Surrogate-model predictions

Q: What does ML-estimated r2SCAN+rVV10 give for Co(0001) on OsO2(110) (rutile structure) (remark: this method has passed no lab check, and failed one on pairs that react)?
A: The separation work is 2.56 J/m².

Task: estimate the ML-estimated r2SCAN+rVV10 result for Cmce CoGe₂ (110) grown on Fm3̄m PaAs (100).
Answer: ideal work of separation (W_sep) 2.67 J/m²

Q: What does ML-estimated r2SCAN+rVV10 give for Fm3̄m Co (100) grown on C2/m NbTe₂ (201̄)?
A: The ideal work of separation (W_sep) is 1.47 J/m².

Q: What does ML-estimated r2SCAN+rVV10 give for P4/mmm MnPd (001) grown on Pnma SrHfO₃ (010) (remark: this method failed a lab check: work of separation)?
A: The ideal work of separation (W_sep) is 1.67 J/m².

Task: estimate the ML-estimated r2SCAN+rVV10 result for P6₃/mmc CaIn₂P₂ (0001) grown on P3̄m1 Ge₂As₂Te₅ (0001).
Answer: ideal work of separation (W_sep) 1.22 J/m²

Q: What does ML-estimated r2SCAN+rVV10 give for Cmcm CrB(010) on F-43m LiAlSi(100) (remark: this method failed a lab check: work of separation)?
A: The ideal work of separation (W_sep) is 4.48 J/m².

Task: estimate the ML-estimated r2SCAN+rVV10 result for P6₃/mmc Ta₂AlC (0001) grown on F4̄3m ZnSe (111)B (remark: this method failed a lab check: work of separation).
Answer: ideal work of separation (W_sep) 2.76 J/m²

Q: What does ML-estimated r2SCAN+rVV10 give for I4/mcm Ta₂Ni (211) grown on P6₃/mmc Pt₂Si₃ (0001)?
A: The ideal work of separation (W_sep) is 4.55 J/m².

Q: What does ML-estimated r2SCAN+rVV10 give for MoB (112) (α-MoB structure) covered by Rh (111) (remark: this method has passed no lab check, and failed one on pairs that react)?
A: The separation work is 4.74 J/m².

Task: estimate the ML-estimated r2SCAN+rVV10 result for F4̄3m GaAs (100) grown on P3̄m1 Mg₃Sb₂ (0001).
Answer: ideal work of separation (W_sep) 1.13 J/m²

Task: estimate the ML-estimated r2SCAN+rVV10 result for P6/mmm BaAg5(0001) on Fm-3m LiF(100) (remark: this method failed a lab check: work of separation).
Answer: ideal work of separation (W_sep) 0.45 J/m²

Q: What does ML-estimated r2SCAN+rVV10 give for Pm3̄m CoAl (110) grown on Fm3̄m Al (111)?
A: The ideal work of separation (W_sep) is 3.12 J/m².

Q: What does ML-estimated r2SCAN+rVV10 give for Fm3̄m Pb (100) grown on I4₁/amd YSi₂ (001)?
A: The ideal work of separation (W_sep) is 1.07 J/m².

Task: estimate the ML-estimated r2SCAN+rVV10 result for Fd3̄m Ge (111) grown on I4/mmm La₂O₂Te (101).
Answer: ideal work of separation (W_sep) 0.68 J/m²

Task: estimate the ML-estimated r2SCAN+rVV10 result for F4̄3m AlP (110) grown on Pmc2₁ ScAlN₂ (110) [wurtzite (10-10)].
Answer: ideal work of separation (W_sep) 1.43 J/m²

Task: estimate the ML-estimated r2SCAN+rVV10 result for P3̄m1 SrMg₂Bi₂ (0001) grown on P4/nmm LaCuOS (101).
Answer: ideal work of separation (W_sep) 1.02 J/m²

Task: estimate the ML-estimated r2SCAN+rVV10 result for Pnma Ni₂Si (001) grown on I4̄2d SiO₂ (100) (remark: this method failed a lab check: work of separation).
Answer: ideal work of separation (W_sep) 2.37 J/m²

Q: What does ML-estimated r2SCAN+rVV10 give for I4/mcm Ta₂Si (211) grown on Pm3̄m HoTl (100)?
A: The ideal work of separation (W_sep) is 3.18 J/m².

Task: estimate the ML-estimated r2SCAN+rVV10 result for Fm3̄m ThP (100) grown on Pm3̄m TiTc (100).
Answer: ideal work of separation (W_sep) 3.32 J/m²

Task: estimate the ML-estimated r2SCAN+rVV10 result for Cmcm AgCuS (110) grown on R3̄m RbLaS₂ (101̄1).
Answer: ideal work of separation (W_sep) 0.75 J/m²

Task: estimate the ML-estimated r2SCAN+rVV10 result for Pm3̄m Ti₃InN (110) grown on Fm3̄m YSe (100).
Answer: ideal work of separation (W_sep) 2.29 J/m²

Task: estimate the ML-estimated r2SCAN+rVV10 result for R3̄m CuGaO₂ (011̄2) grown on Pbcn Rh₂S₃ (100).
Answer: ideal work of separation (W_sep) 0.86 J/m²

Q: What does ML-estimated r2SCAN+rVV10 give for Cmcm HfGe₂ (010) grown on I4/mmm TiAl₃ (101)?
A: The ideal work of separation (W_sep) is 2.8 J/m².

Task: estimate the ML-estimated r2SCAN+rVV10 result for I4/mcm Mo₅Si₃ (100) grown on Fm3̄m Co (111).
Answer: ideal work of separation (W_sep) 4.54 J/m²